Values estimated by a neural network

Within ML-r2SCAN, the lanthanum hafnium oxide La2HfO5 in Pnma is found to have a bulk elastic modulus of 129 GPa.
The (101) surface of W2Ge in Fddd was studied in an ML model of the study of adsorption in HSE06 (starting from r2SCAN's structures), where its H adsorption energy (HSE06) equals -0.99 eV.
hexagonal MoTe2(0001) grown on orthorhombic Ca2Ge(100) was studied in ML-r2SCAN+rVV10 (remark: this method failed a lab check), where its work of separation equals 0.63 J/m2.
W(110)/1L-WSi2N4 was studied in ML-r2SCAN+rVV10, where its unrelaxed W_sep equals 0.42 J/m2.
Within ML-HSE06, Hg7HfPO4N5 in Cc is found to have an E_f of -0.38 eV atom⁻¹.
Within ML-HSE06, NbB2AsS4O4 in Cmcm is found to have a predicted band gap of 1.75 eV.
amorphous Ti-W-As (25 at.% W and 24 at.% As, balance Ti) was studied in ML-r2SCAN with HSE06's shift (remark: a learned potential made the glass; this method failed a lab check), where its predicted optical band gap (Tauc) equals 2.93 eV.
the Ni2PTe2 bilayer was studied in ML-r2SCAN+rVV10 (remark: this method failed a lab check), where its work of separation equals 0.361 J/m2.
Within ML-r2SCAN, InAlP2(001) with an Yb3Si5 overlayer is found to have an interface energy per unit area of -0.07 J/m2.
Within ML-r2SCAN+U, with HSE06's ε∞, the potassium copper molybdenum oxide K2Cu2Mo3O12 in Pc is found to have a low-frequency dielectric constant of 8.5.
A (100) slab of Rh3CuZn4 intermetallic in I4/mmm was studied in an ML model of the study of adsorption in HSE06 (starting from r2SCAN's structures), where its H adsorption energy (HSE06) equals -0.58 eV.
CaYIn4O8 in R3m was studied in ML-r2SCAN, where its bulk elastic modulus equals 133 GPa.